Mg5Ag10Si16 (F-43m, #216) / ML-r2SCAN, quasi-harmonic to first order / α_V/3 at room temperature (r2SCAN) 13.6 ×10⁻⁶ K⁻¹